Calculated results with some random noise added

approximate DFT-HSE06 predicts that Ti on Al's site next to Zr on Al's site in wurtzite AlN (space group P63mc) has a (2+/+) charge transition level below the CBM of 3.46 eV. approximate DFT-HSE06 predicts that a pair made of Ga on the Al site and a vacancy on the Al sublattice in α-aluminum(III) oxide (space group R-3c, No. 167) (remark: Ga_Al–v_Al can rearrange into a lower defect) has a (0/−) charge transition level below the CBM of 6.34 eV.